Estimates, from a fitted model

# ML-estimated band gap energy [electron-volts]; ML-estimated θ_D [kelvin]
Dy4O3S4: 2.45 299
K2Se3Sn: 2.23 158
As0.95P0.05SeI: 1.80 141
BIn3O3Te3: 1.48 171
Se4TiTl4: 1.36 119
Pr1.75Nd0.25O3: 4.29 363
P2PrRbS6: 3.11 216
Mg6O8Pt: 3.24 638